The numbers that follow are not calculations or measurements: all are machine-learned estimates of what the specified method would give. Some random noise has been added.

Turning to the W(110)/CaF₂(111) (fluorite type) stack with a sheet density of 1.2e15 Cr atoms per cm² between the layers (remark: this method failed a lab check: a work of adhesion's change between two substrates), the ML-predicted r2SCAN+rVV10 interfacial work of separation (both surfaces relaxed, impurity retained by the one that binds it more strongly) amounts to 0.9 J/m².
The predicted vacancy-dopant cluster binding energy (amount by which the neutral cluster lies below all its isolated neutral parts) for a vacant site bordered by two Se and two Be in substitutional positions in Si, using ML-predicted HSE06, is 8.67 eV.
The table lists the ML-predicted r2SCAN dopant segregation energy (best interface site relative to the semiconductor interior, negative if the interface is preferred) for S at an interstitial site at the interface of Zr₅Ge₃ (Mn5Si3 type) on Si(110) (remark: an idealized interface) as -1.2 eV.
As for the Cu(001)/VN(110) (rock salt type) interface with N at a coverage of 1/3 ML (remark: not checked against measurements), the separation energy per unit area (after relaxation, impurity kept on the side that minimizes the energy) with ML-predicted r2SCAN comes out at 1.4 J/m².
The binding energy of the complex for neutral defects (isolated defects minus complex) obtained with ML-predicted HSE06 for As on F's site next to interstitial Li in CaF2 (Fm-3m) is 4.7 eV.
For the TiN(001)/Ti-terminated TiB₂(0001) (aluminium diboride type) interface with 8.4 atoms/nm² of C (remark: not checked against measurements), we find the ML-predicted r2SCAN relaxed work of separation to be 1.4 J/m².
Next is Ni on Si's site next to interstitial H in 3C-SiC (F-43m), where ML-predicted HSE06 puts the binding energy E_b (neutral pair from neutral constituents, > 0 is attractive) at about 3.37 eV.
For the complex binding energy (positive = bound) for neutral pair from neutral constituents for the N_i–Zn_i center in β-silicon nitride, the ML-predicted HSE06 value is 4.2 eV.
ML-predicted r2SCAN+rVV10 | Ni(111) bonded to ZnTiO₃(0001) (ilmenite type) with 6.0 atoms/nm² of H in between (remark: this method failed a lab check: a work of adhesion's change between two substrates) | relaxed work of separation | 1.0 J/m²
Question: For the defect in germanium made by adding a single Ti interstitial to a vacancy with three B on neighbouring lattice sites, what is the attachment energy (one extra neutral interstitial joining a neutral cluster, positive if bound) in ML-predicted HSE06? Answer: about 4.18 eV.
The binding energy (positive if they attract) (between neutral defects) for H on Ge's site next to Ru on Ge's site in zinc-blende SiGe (F-43m, an ordered alloy), according to ML-predicted HSE06, is 0.4 eV.
